Estimated by a model fitted to DFT

Calculations on PrPt₂(111) (Fd3̄m) on a Pd₅B₂(100) (C2/c) substrate with ML-r2SCAN+rVV10 yield a work of separation of 3.36 J/m².
Calculations on ErMg(111) (Pm3̄m) on a NbIr₃(111) (Pm3̄m) substrate with ML-r2SCAN+rVV10 yield a work of separation of 3.99 J/m².
Calculations on LaGa₂(101̄1) (P6/mmm) on a LaMg(100) (Pm3̄m) substrate with ML-r2SCAN+rVV10 yield a work of separation of 1.84 J/m².
With ML-r2SCAN+rVV10, we obtain for TiSi(210) (Pnma) on a HfGeO₄(001) (I4₁/a) substrate (remark: this method failed a lab check: work of separation) a work of separation of 1.41 J/m².